Machine-learning estimates, not calculations

| Crystal | System | Method | Remark | E(2−/3−) - E_VBM [eV] |
|---|---|---|---|---|
| baddeleyite (zirconia) | substitutional P impurity at the Zr site paired with a substitutional Cl impurity at the O site | ML-estimated HSE | shallow levels aren't counted | 5.11 |